| Compound | Space group | Theory | Density-of-states mass md* for holes [m0] |
|---|---|---|---|
| Ta2CoIrSn2 | I-42d | ML-r2SCAN | 3.57 |